## Zr3Au3Bi4 [I-43d], Te_Bi center
ML-HSE06 results
remark: further charges may be stable
transition level above valence band (+1/0): 0.86 eV

## BeMgSi2As4 [I-4], V_Si center
ML-HSE06 results
remark: further charges may be stable
transition level above valence band (+1/0): 0.45 eV

## Na7NbP4 [Pmn21], Nb_i center
ML-r²SCAN+rVV10 with HSE06 band edges results
remark: further charges may be stable
transition level above valence band (+1/0): 1.42 eV

## melilite-type Ba2MgGe2O7, Mn_Mg center
ML-HSE06 results
remark: further charges may be stable
transition level above valence band (+1/0): 2.29 eV